Se-Sn-Nb glass (17 at.% Sn and 15 at.% Nb, balance Se) by ML-r2SCAN+rVV10 (remark: a learned potential made the glass) → Young modulus 23.5 GPa
Sr3As2 (Pnma, no. 62), (0 0 1) slab, from the bulk band edges by ML-HSE → E_vac − E_VBM 3.01 eV
gallium indium germanium oxide glass (Ga0.46In0.31Ge0.23O1.615) by ML-r2SCAN with HSE06's shift (remark: a learned potential made the glass; this method failed a lab check) → estimated E_Tauc 2.91 eV
Mg30CdBaO32 (P4/mmm, no. 123), Cd and Mg on each other's sites, charge: 0 by ML-r²SCAN → energy cost of swapping two nearby atoms -0.45 eV
NiCo2S6 (C2/m, no. 12) by ML-r²SCAN → bulk modulus K 62 GPa
Ru (0001)/MgGa2O4 (001) stack by ML-r2SCAN+rVV10 with HSE06 band edges → n-type SBH 1.62 eV
UInSnH2 (P63/mmc, no. 194), (10-12) slab by ML-GGA-PBEsol → WF 3.80 eV
Ba3Sc4O9 (R32) by ML-r2SCANh (remark: without LO-TO splitting) → top zone-centre optical mode 728 cm⁻¹
amorphous Zr94Si6 oxide by ML-r2SCAN+rVV10 (remark: a learned potential made the glass) → per-atom formation energy -3.62 eV per atom
SiYON glass (21.5 at.% Si, 19 at.% Y, 35.7 at.% O and 23.8 at.% N) by ML-HSE (remark: a learned potential made the glass) → estimated bandgap with tail states 4.26 eV
amorphous Al63Sc28Zr9 oxynitride with 20% N by ML-r2SCAN+rVV10 (remark: a learned potential made the glass) → mass density (ρ) 3.57 g cm⁻³
SrZrO3/LaYO3 on LaScO3(001) by an ML model of a dielectric-dependent hybrid + spin-orbit coupling (remark: this method failed a lab check) → conduction-band offset (second layer minus the first layer) 1.50 eV